Machine-learning estimates for known or invented materials (not first-principles results).

Calculations on a neutral tellurium vacancy in cadmium gallium telluride (No. 82) (Te-rich) with ML-r²SCAN+rVV10 yield an E_f of 2.32 eV. Calculations on the Pb(111)/WO3(001) interface with ML-r²SCAN+rVV10 with HSE06 band edges yield a Schottky barrier height for electrons of 0.28 eV. Calculations on the Cu2CSe3 (001) surface (No. 1) with ML-r2SCAN meta-GGA yield a surface energy σ of 0.20 J/m2. Calculations on a ScNi/β-Ga2O3(001) stack with ML-r2SCAN meta-GGA yield an interfacial energy of -3.82 J/m2. With ML-r²SCAN+rVV10, we obtain for AgAl5Se8 (No. 5) an elastic shear modulus of 21.8 GPa. Calculations on amorphous 77.3TiO2-17.8B2O3-4.9Al2O3 (mol%) with ML-r2SCAN meta-GGA (remark: a learned potential made the glass) yield a static relative permittivity of 17.4. Calculations on the Pt6Ge3N (010) surface (No. 38) with ML-RPBE yield a H adsorption energy (RPBE) of -0.50 eV. Calculations on the Zr3Fe3Co2Ge2C2 (112) surface (No. 107) with ML-r2SCAN meta-GGA yield a work function φ of 4.07 eV. Calculations on Mg2Zr2CdN3 (No. 6) with ML-HSE06 hybrid DFT yield a predicted VBM–CBM gap of 0.00 eV. With ML-HSE06 hybrid DFT, we obtain for Rb6Ta4O25 (No. 15) a predicted VBM–CBM gap of 4.73 eV. Calculations on La3Nb2Zn9Sn (No. 164) with ML-r2SCAN meta-GGA yield a predicted VBM–CBM gap of 0.00 eV. With ML-HSE06 hybrid DFT, we obtain for LiTa2Mo3O12 (No. 2) an E_f of -2.33 eV atom⁻¹. With ML-r2SCAN meta-GGA, we obtain for amorphous Sb69Sc27Ti4 oxide (remark: a learned potential made the glass) a formation energy of -2.25 eV atom⁻¹. With ML-HSE06 hybrid DFT, we obtain for Na6P4O10·4H2O (No. 2) a high-frequency dielectric constant ε∞ of 2.33. Calculations on the cubic perovskite silver tantalate (210) surface with ML-r²SCAN+rVV10 yield a surface energy σ of 1.33 J/m2. Calculations on LiScHf11O23 (No. 1) with ML-r2SCAN meta-GGA yield a bulk modulus B0 of 193 GPa. Calculations on 1L ZrS2 contacted by Au(100) with ML-r²SCAN+rVV10 yield a work of separation without relaxation of 0.73 J/m2. With ML-r²SCAN+rVV10 with HSE06 band edges, we obtain for a face-centered cubic Au(110) contact to rhombohedral BaTiF6(01-12) (remark: this method failed a lab check) a Schottky barrier height for electrons of 1.05 eV. With ML-HSE06 hybrid DFT, we obtain for Ti2V3Cr (R-3m) a predicted VBM–CBM gap of 0.00 eV. With ML-r2SCAN meta-GGA, we obtain for RbNb3O8 (No. 11) an ε∞ (r2SCAN) of 3.87. With ML-r2SCAN meta-GGA, we obtain for the (010) surface of Ca(HSeO4)2·H2O (P21/c) a surface energy σ of 0.32 J/m2. With ML-r2SCAN meta-GGA, we obtain for amorphous Ti31Ge19Se50 (remark: a learned potential made the glass) a static relative permittivity of 20.1. Calculations on the Bi(0001)/W2B(101) interface with ML-r²SCAN+rVV10 (remark: this method failed a lab check) yield a work of interfacial separation per unit area of 2.03 J/m2. Calculations on the strontium zinc tantalate (01-12) surface (No. 164) with ML-r²SCAN+rVV10 yield a surface energy σ of 1.25 J/m2.